{"formula": "Zn4V2O9", "sg": "P21", "case": "V on Zn's site, in the growth that favours it most", "xc": "ML-r2SCAN with HSE06 band edges", "remark": "further charges may be stable", "formation energy (charge +2, Fermi level at VBM) [eV]": -4.3}
{"formula": "CsYS4", "sg": "P4/nbm", "xc": "ML-r2SCAN+rVV10", "electron mass m* in the basal (ab) plane [m_0]": 0.5}